Estimates for ideal, clean interfaces

compound  functional  remark  work of separation [J/m²]
film of Pd2Si(10-10) on HfRu(100)  estimated r2SCAN+rVV10  -  4.47
film of ScGe(001) on BeSe(100)  estimated r2SCAN+rVV10  this method failed a lab check: work of separation  1.32
film of TiSe2(0001) on TiSi2(001) (Fddd)  estimated r2SCAN+rVV10  -  1
film of Zr2InN(0001) on YbSi2(10-11)  estimated r2SCAN+rVV10  -  3.2
CuZn(110) on HfSi(210)  estimated r2SCAN+rVV10  this method has passed no lab check, and failed one on pairs that react  2.65
I4/mcm Ta2Si(211) on Fm-3m TaC(100)  estimated r2SCAN+rVV10  -  2.94
Pm-3m HoTl(110) on R-3m GeSb2Te4(0001)  estimated r2SCAN+rVV10  this method failed a lab check: work of separation  1.18
film of NbSe2(0001) on TaN(10-10) (P-6m2)  estimated r2SCAN+rVV10  -  0.65